Estimates, from a fitted model

# ML-estimated formation energy [eV/atom]; ML-estimated thermal conductivity [W/(m K)]; ML-estimated bulk modulus [GPa]; ML-estimated average atomic volume [Å^3]
Al₃Nb₅ | -0.30 15 165 17.01
Co₂PHO₅ | -1.81 3.4 83 10.99
Er₂CaO₄ | -3.73 2.3 124 13.68
silver hydride (AgH) (Fm3̄m, #225) | 0.19 4.1 57 11.18
MnCa₂N₃ | -0.98 4.9 100 13.78
F₄P | -2.49 1.9 8.6 15.23
Ni₃Be₃Mg | -0.30 53 140 10.54
SnCr₂O₈ | -1.61 4.5 31.8 14.54
TeC | 0.67 9 25.9 22.6
YCu₆.₁Ga₅.₉ | -0.28 30 110 14.60
WNa₆N₄ | -0.47 3.3 50.0 15.28
Gd₄Ce | -0.08 6.3 32.8 33.5
lithium tetrasilicate (Li₂Si₄O₉) | -3.03 4.5 86 10.99
TeCo₂ | -0.07 9 74 15.78
Ce4CrClO7 | -3.50 2.3 117 15.26
Fm-3m Ag9Pt | -0.03 220 119 16.72
Na2MnO2 | -1.80 3.6 66 12.98
SmBIr₃ | -0.64 15 218 14.91
Ni3Ge2 | -0.32 14 166 12.57
yttrium(III) selenide (Y₂Se₃) | -2.14 2.6 55 27.8
Nb₃CsO₈ | -2.82 1.7 81 15.63
ordered Te₀.₅Se₂.₅Pb | -0.27 0.57 31.8 27.6
Hg₂Li | -0.33 39 37.5 19.82
RbIBr2 | -1.12 0.50 9.5 37.8